Neural-network predictions for known or invented materials (not calculations)

compound & theory & remark & formation energy [eV/atom] \\
\hline
amorphous Sb33Ge22Se45 & ML-r2SCAN+rVV10 & a learned potential made the glass & -0.09 \\